Estimated by a model fitted to DFT

crystal & space group & system & method & remark & result \\
\hline
argutite (germanium(IV) oxide) & - & oxygen vacancy complexed with a vanadium interstitial defect & ML-estimated HSE06 hybrid DFT & - & complex binding energy (isolated defects minus complex) for (V_O–vanadium_i)^••••• formed from V_O^•• + vanadium_i^••• -1.51 eV \\
elemental silicon & - & substitutional nitrogen atom complexed with a manganese interstitial defect & surrogate HSE06 hybrid DFT & - & complex binding energy (isolated defects minus complex) for E_F at the CBM 2.07 eV \\
cadmium(II) telluride & - & boron-for-cadmium substitution complexed with a fluorine-for-tellurium substitution & ML-estimated HSE06 hybrid DFT & shallow levels aren't counted & transition level (2+/0) above E_v 1.11 eV \\
cubic diamond (carbon) & - & substitutional tin atom complexed with a manganese interstitial defect & ML-predicted HSE06 hybrid DFT & shallow levels aren't counted & acceptor level (0/-) below E_c 0.43 eV \\
gallium monoarsenide & - & carbon-for-arsenic substitution complexed with a manganese-for-gallium substitution & estimated HSE06 hybrid DFT & - & complex binding energy (isolated defects minus complex) for (C_As–Mn_Ga)′′ formed from C_As′ + Mn_Ga′ -0.36 eV \\
4H-carborundum & P6_3mc & nitrogen-for-carbon substitution complexed with a potassium interstitial defect & ML-estimated HSE06 hybrid DFT & shallow levels aren't counted & transition level (2+/0) above E_v 2.68 eV \\
o-hafnium(IV) oxide & Pca2_1 & fluorine-for-oxygen substitution complexed with a sodium-for-hafnium substitution & estimated HSE06 hybrid DFT & - & complex binding energy (isolated defects minus complex) for (F_O–Na_Hf)′′′′ formed from F_O′ + Na_Hf′′′ 0.42 eV \\
c-boron monoarsenide & - & fluorine-for-arsenic substitution complexed with an indium-for-boron substitution & ML-estimated HSE06 hybrid DFT & - & complex binding energy (isolated defects minus complex) for neutral pair from neutral constituents 1.78 eV \\
hafnon (hafnium(IV) silicate) & - & arsenic-for-hafnium substitution complexed with a zinc-for-hafnium substitution & ML-predicted HSE06 hybrid DFT & - & complex binding energy (isolated defects minus complex) for (As_Hf–Zn_Hf)′′′′′ formed from As_Hf′′′ + Zn_Hf′′ -1.46 eV \\
anatase titanium(IV) oxide & - & carbon-for-oxygen substitution complexed with an antimony-for-titanium substitution & surrogate HSE06 hybrid DFT & - & complex binding energy (isolated defects minus complex) for Fermi level at the host's own trapped hole's level -0.55 eV \\
wurtzite GaN & P63mc & Fe on Ga's site next to Ti on Ga's site & surrogate HSE06 hybrid DFT & - & complex binding energy (isolated defects minus complex) for neutral pair from neutral constituents 0.82 eV \\
germanium & - & substitutional antimony atom complexed with a lithium interstitial defect & ML-estimated HSE06 hybrid DFT & - & complex binding energy (isolated defects minus complex) for neutral pair from neutral constituents -0.08 eV \\
2H-moly disulfide & - & strontium-for-molybdenum substitution complexed with an oxygen interstitial defect & estimated HSE06 hybrid DFT & - & complex binding energy (isolated defects minus complex) for (Sr_Mo–O_i)^× formed from Sr_Mo^× + O_i^× 0.74 eV \\
beta-Ga2O3 & C2/m & Ti on Ga's site next to interstitial F & surrogate HSE06 hybrid DFT & - & complex binding energy (isolated defects minus complex) for E_F at the CBM 0.32 eV \\
cubic diindium trioxide & - & sulfur-for-oxygen substitution complexed with a fluorine interstitial defect & estimated HSE06 hybrid DFT & - & complex binding energy (isolated defects minus complex) for Fermi level at the host's own trapped hole's level 1.41 eV \\
m-zirconium(IV) oxide & - & hafnium-for-zirconium substitution complexed with a vanadium interstitial defect & ML-HSE06 hybrid DFT & - & complex binding energy (isolated defects minus complex) for (Hf_Zr–vanadium_i)′ formed from Hf_Zr^× + vanadium_i′ 0.1 eV \\
bixbyite yttrium sesquioxide & Ia-3 & Cl_i diffusion, +1 charge state & surrogate r2SCAN meta-GGA & - & migration barrier 1.64 eV \\
zinc-blende SiGe & F-43m & C on Si's site next to Re on Ge's site, an ordered alloy & estimated HSE06 hybrid DFT & - & complex binding energy (isolated defects minus complex) for (C_Si–Re_Ge)^× formed from C_Si^× + Re_Ge^× 0.49 eV \\
sapphire (aluminum(III) oxide) & - & manganese-for-aluminum substitution complexed with an aluminum vacancy & ML-predicted HSE06 hybrid DFT & - & complex binding energy (isolated defects minus complex) for neutral pair from neutral constituents 2.46 eV \\
hcp cobalt metal & P6_3/mmc & vacancy-assisted diffusion of substitutional sodium on cobalt sites & ML-predicted r2SCAN meta-GGA & - & migration barrier 1.27 eV \\
hexagonal La2O3 & P-3m1 & Ge on La's site next to Sn on La's site & ML-estimated HSE06 hybrid DFT & - & complex binding energy (isolated defects minus complex) for (Ge_La–Sn_La)′′′′′′ formed from Ge_La′′′ + Sn_La′′′ -0.32 eV \\
monoclinic indium gallium zinc oxide & P2/m & hafnium-for-zinc substitution complexed with a tungsten-for-indium substitution, alloy with ordered site occupancy & ML-predicted HSE06 hybrid DFT & - & complex binding energy (isolated defects minus complex) for (Hf_Zn–W_In)^••••• formed from Hf_Zn^•• + W_In^••• -1.39 eV \\
ordered ferroelectric Hf0.5Zr0.5O2 & Pc & N_i diffusion, +5 charge state & ML-predicted HSE06 hybrid DFT & - & migration barrier 1.24 eV \\
hexagonal boron nitride & - & magnesium-for-boron substitution complexed with a vanadium interstitial defect & estimated HSE06 hybrid DFT & - & complex binding energy (isolated defects minus complex) for neutral pair from neutral constituents 4.67 eV \\
zinc-blende ZnS & F-43m & Hf on Zn's site next to Te on S's site & surrogate HSE06 hybrid DFT & - & complex binding energy (isolated defects minus complex) for (Hf_Zn–Te_S)^× formed from Hf_Zn^× + Te_S^× 0.35 eV \\
zinc-blende GaP & F-43m & Hf on Ga's site next to Ni on Ga's site & ML-estimated HSE06 hybrid DFT & - & complex binding energy (isolated defects minus complex) for (Hf_Ga–Ni_Ga)^× formed from Hf_Ga^• + Ni_Ga′ 0.33 eV \\
zinc telluride & - & calcium-for-zinc substitution complexed with a tellurium vacancy & ML-estimated HSE06 hybrid DFT & shallow levels aren't counted & transition level (2+/0) below E_c 1.26 eV \\
aluminium nitride & - & magnesium-for-aluminum substitution complexed with an oxygen interstitial defect & ML-HSE06 hybrid DFT & - & complex binding energy (isolated defects minus complex) for (Mg_Al–O_i)^• formed from Mg_Al^× + O_i^• 0.96 eV \\
tetragonal strontium titanium trioxide & - & barium-for-titanium substitution complexed with a strontium vacancy & surrogate HSE06 hybrid DFT & - & complex binding energy (isolated defects minus complex) for E_F at the CBM 0.22 eV \\
2H-WSe2 & P63/mmc & As on Se's site next to K on W's site & ML-estimated HSE06 hybrid DFT & shallow levels aren't counted & donor level (+/0) below E_c 1.29 eV \\
MgO & Fm-3m & C on Mg's site next to a vacancy of Mg & estimated HSE06 hybrid DFT & - & complex binding energy (isolated defects minus complex) for (C_Mg–V_Mg)^• formed from C_Mg^•• + V_Mg′ 2.07 eV \\
cubic ceric oxide & - & niobium-for-cerium substitution complexed with a tin-for-cerium substitution & surrogate HSE06 hybrid DFT & - & complex binding energy (isolated defects minus complex) for (Nb_Ce–Sn_Ce)′′ formed from Nb_Ce′ + Sn_Ce′ 0.07 eV \\